Estimated by a model fitted to DFT

1. Fe<sub>3</sub>Al(110) (Fm-3m) on a Mg<sub>3</sub>P<sub>2</sub>(110) (Ia-3) substrate: surrogate r²SCAN+rVV10 (remark: this method failed a lab check: work of separation) work of separation W<sub>sep</sub> 2 J m⁻²
2. P63/mmc Hf(10-10) on I4/mcm Ta2Ni(211): surrogate r²SCAN+rVV10 work of separation W<sub>sep</sub> 4.53 J m⁻²
3. P63/mcm Hf5Ge3(10-10) on Fm-3m LaN(100): surrogate r²SCAN+rVV10 (remark: this method failed a lab check: work of separation) work of separation W<sub>sep</sub> 2.73 J m⁻²
4. Fm-3m Pd(111) on P-31c Ti3O(0001): surrogate r²SCAN+rVV10 work of separation W<sub>sep</sub> 5.71 J m⁻²
5. Pm-3m BaMoO3(110) on Pnma P2O5(100): surrogate r²SCAN+rVV10 (remark: this method failed a lab check: work of separation) work of separation W<sub>sep</sub> 1.1 J m⁻²
6. AuSn(10-10) (P6<sub>3</sub>/mmc) on a HfB<sub>2</sub>(10-11) (P6/mmm) substrate: surrogate r²SCAN+rVV10 work of separation W<sub>sep</sub> 1.92 J m⁻²
7. MgPd(110) (Pm-3m) on a BN(0001) (P6<sub>3</sub>/mmc) substrate: surrogate r²SCAN+rVV10 (remark: this method failed a lab check: work of separation) work of separation W<sub>sep</sub> 0.37 J m⁻²
8. CdS(110) (F-43m) on an AlInAs<sub>2</sub>(100) (P-4m2) [zincblende (110)] substrate: surrogate r²SCAN+rVV10 work of separation W<sub>sep</sub> 1.58 J m⁻²
9. Fe<sub>3</sub>Si(100) (Fm-3m) on a ScPt<sub>3</sub>(111) (Pm-3m) substrate: surrogate r²SCAN+rVV10 work of separation W<sub>sep</sub> 3.91 J m⁻²
10. I4/mmm WSi2(001) on Fd-3m YNi2(100): surrogate r²SCAN+rVV10 work of separation W<sub>sep</sub> 3.99 J m⁻²
11. rock salt-type KCl(001)–TiN(001) interface: surrogate r²SCAN+rVV10 (remark: this method failed a lab check: a work of adhesion's change between two substrates) work of separation W<sub>sep</sub> 0.34 J m⁻²
12. MgO(100) (Fm-3m) on a MgSe<sub>2</sub>(100) (Pa-3) substrate: surrogate r²SCAN+rVV10 work of separation W<sub>sep</sub> 0.4 J m⁻²
13. Ta<sub>2</sub>Se(001) (P4/nmm) on a TaN(100) (Fm-3m) substrate: surrogate r²SCAN+rVV10 work of separation W<sub>sep</sub> 1 J m⁻²
14. Fe(110) (Im-3m) on a Pt<sub>2</sub>Ge(10-11) (P-62m) substrate: surrogate r²SCAN+rVV10 work of separation W<sub>sep</sub> 3.63 J m⁻²
15. GeTe(11-20) (R3m) on a PbSe(100) (Fm-3m) substrate: surrogate r²SCAN+rVV10 work of separation W<sub>sep</sub> 0.44 J m⁻²
16. FeSn(0001) (P6/mmm) on a LaPt<sub>2</sub>(111) (Fd-3m) substrate: surrogate r²SCAN+rVV10 work of separation W<sub>sep</sub> 3.06 J m⁻²
17. NbPd<sub>3</sub>(112) (I4/mmm) on a La<sub>4</sub>Ti<sub>3</sub>O<sub>12</sub>(0001) (R-3) substrate: surrogate r²SCAN+rVV10 (remark: this method failed a lab check: work of separation) work of separation W<sub>sep</sub> 1.7 J m⁻²
18. Ta<sub>2</sub>B(001) (I4/mcm) on a Mg<sub>2</sub>Sn(111) (Fm-3m) substrate: surrogate r²SCAN+rVV10 (remark: this method failed a lab check: work of separation) work of separation W<sub>sep</sub> 1.81 J m⁻²
19. V<sub>2</sub>AlC(0001) (P6<sub>3</sub>/mmc) on a La(0001) (P6<sub>3</sub>/mmc) substrate: surrogate r²SCAN+rVV10 work of separation W<sub>sep</sub> 3.14 J m⁻²
20. Al(100) (Fm-3m) on a Cu<sub>2</sub>HgSiS<sub>4</sub>(010) (Pmn2<sub>1</sub>) substrate: surrogate r²SCAN+rVV10 (remark: this method failed a lab check: work of separation) work of separation W<sub>sep</sub> 0.79 J m⁻²
21. Cmmm BiTi8O7(010) on P6/mmm BaAg5(10-10): surrogate r²SCAN+rVV10 work of separation W<sub>sep</sub> 1.39 J m⁻²
22. CdTe(110) (F-43m) on an Ag<sub>2</sub>O<sub>3</sub>(110) (Fdd2) substrate: surrogate r²SCAN+rVV10 work of separation W<sub>sep</sub> 2.12 J m⁻²
23. NiMnSb(110) (F-43m) on a Sb<sub>2</sub>Se<sub>3</sub>(100) (Pnma) substrate: surrogate r²SCAN+rVV10 (remark: this method failed a lab check: work of separation) work of separation W<sub>sep</sub> 1.3 J m⁻²
24. SrZrO<sub>3</sub>(010) (Pnma) on an AgLaOS(102) (P4/nmm) substrate: surrogate r²SCAN+rVV10 work of separation W<sub>sep</sub> 1.45 J m⁻²
25. Cr(100) (Im-3m) on a TiB<sub>2</sub>(0001) (P6/mmm) substrate: surrogate r²SCAN+rVV10 work of separation W<sub>sep</sub> 5.55 J m⁻²
26. MoS<sub>2</sub>(0001) (R3m) on a Mg<sub>2</sub>PN<sub>3</sub>(100) (Cmc2<sub>1</sub>) substrate: surrogate r²SCAN+rVV10 work of separation W<sub>sep</sub> 0.47 J m⁻²
27. LiF(100) (Fm-3m) on a ZnGa<sub>2</sub>Se<sub>4</sub>(100) (I-4) substrate: surrogate r²SCAN+rVV10 work of separation W<sub>sep</sub> 0.12 J m⁻²
28. ZrMo<sub>2</sub>(110) (Fd-3m) on a Co<sub>2</sub>MnSi(110) (Fm-3m) substrate: surrogate r²SCAN+rVV10 work of separation W<sub>sep</sub> 4.27 J m⁻²
29. Fm-3m ZrN(100) on Ibam V6Si5(010): surrogate r²SCAN+rVV10 work of separation W<sub>sep</sub> 2.34 J m⁻²
30. CuI(111)B (F-43m) on a BaMg<sub>2</sub>Sb<sub>2</sub>(0001) (P-3m1) substrate: surrogate r²SCAN+rVV10 work of separation W<sub>sep</sub> 0.57 J m⁻²
31. Al(110) (Fm-3m) on a MgCu<sub>2</sub>(110) (Fd-3m) substrate: surrogate r²SCAN+rVV10 work of separation W<sub>sep</sub> 3.12 J m⁻²
32. Si<sub>2</sub>N<sub>2</sub>O(100) (Cmc2<sub>1</sub>) on a KAgO(110) (I4/mmm) substrate: surrogate r²SCAN+rVV10 work of separation W<sub>sep</sub> 0.95 J m⁻²